Predictions of a model fitted to DFT for materials that may not exist

Within ML-DFT-r2SCAN, iridium monosilicide on top of InAlAs₂(001) is found to have an interface energy of 1.34 J m-2.